Compound & Space group & Functional & Result \\
\hline
film of hexagonal Li3P(0001) on rhombohedral LiTaO3(11-20) & - & ML-r2SCAN+rVV10 & interface dipole (ID) -1.22 eV \\
Pb(001) on BaF2(110) (fluorite structure) & - & ML-r2SCAN+rVV10 & equilibrium interface separation deq 3.21 Å \\
interface of GaSb with Hg0.1875Zn0.8125Se0.625Te0.375 on a (001) AlAs0.8125Sb0.1875 substrate & - & ML-HSE06+SOC & predicted bandgap of Hg0.1875Zn0.8125Se0.625Te0.375 1.34 eV \\
tetragonal barium tantalum lead sulfide BaTa3Pb2S12 & P4/mmm & ML-r2SCAN+rVV10 & Fermi velocity vF (rms) 3.30 ×10⁵ m/s \\